Approximate values: calculated results with some random noise added.

Q: What is the approximate HSE06 transition level below conduction band (0/-1) for a fluorine–vacancy defect pair (F_{O}–v_{Hf}) in m-HfO2 (remark: the host may rearrange around F_O–v_Hf(0); the host may rearrange around F_O–v_Hf(-1))? A: about 3.97 eV.
For a system consisting of MoTe2 on SnSe (remark: this method failed a lab check: barrier for holes), the approximate r2SCAN+rVV10 with HSE06 band edges hole barrier from the lower sheet into the upper is about -0.06 eV.
Applied to Al0.1875Ga0.8125As/In0.4375Ga0.5625As0.5P0.5 on GaAs(001), approximate HSE06 + SOC gives the hole barrier from the first layer into the second as -0.13 eV.
The approximate r2SCAN+rVV10 with HSE06 band edges functional places the electron barrier from the lower sheet into the upper for the HfNBr/BiTeCl vdW heterojunction at about 1.41 eV.
If you need the top of the highest hop in which the guest moves for Ti migration by the vacancy mechanism in Nb (Im-3m, bcc, on Nb's site, paired with a vacancy of Nb), approximate r²SCAN gives 0.5 eV.
Method: approximate r2SCAN+rVV10; property: work of separation; structure: HfSiS(001) (P4/nmm) on top of ZnAs(100) (Pbca) (remark: this method failed a lab check: work of separation); value: about 0.21 J/m².
The value we adopt for the approximate r²SCAN migration barrier (within the (0 0 1) plane) of interstitial calcium (Ca_{i}) diffusion in wurtzite OZn (No. 186, charge state +2) (remark: In r2SCAN a form with the displaced host atom further from the guest, or the host further rearranged, lies up to 0.3 eV below the lowest compact form) is about 0.58 eV.
Going by approximate HSE06, the migration barrier (in all three dimensions) for interstitial gallium (Ga_{i}) diffusion in fluorite-type CaF2 (No. 225, charge state +3) (remark: r2SCAN's barrier changed by -0.60 eV from the smaller supercell to the larger, so it may not be converged in the cell's size) should be about 1.90 eV.
Approximate HSE06 puts the metastable transition level below conduction band (-1/-2) for an oxygen vacancy defect in A-type La2O3 (remark: a level of v_O(-1) may be missing) at -0.26 eV.
For the ML InSe/Au(110) interface, the approximate r2SCAN+rVV10 unrelaxed work of separation is about 0.29 J/m².
For a film of largely disordered Ta3Ca on a-HfO2, with 4.5 interfacial O atoms per nm² (remark: a learned potential made the glass), the unrelaxed work of separation expected from approximate r²SCAN is about 3.3 J/m².
